Machine-learning estimates, not calculations

Calculations on Pd$_{2}$Si(10$\bar{1}$1) covered by Ce(111) with ML-estimated r²SCAN+rVV10 (remark: this method has passed no lab check, and failed one on pairs that react) yield an interfacial work of separation of 3.05 J m⁻².
Calculations on P$\bar{6}$2m Pd$_{2}$Ge(10$\bar{1}$0)/F$\bar{4}$3m AgI(110) with ML-estimated r²SCAN+rVV10 (remark: this method failed a lab check: work of separation) yield an interfacial work of separation of 1.1 J m⁻².